Machine-learning estimates, not calculations

With ML-predicted r²SCAN+rVV10, we obtain for R-3m Y2C(0001) on Cmce KO(110) (remark: this method failed a lab check: work of separation) a work of interfacial separation of 2.35 J/m^2.
Calculations on fcc Cu(100) with an orthorhombic Ti3B4(001) overlayer with ML-predicted r²SCAN+rVV10 yield a work of interfacial separation of 3.13 J/m^2.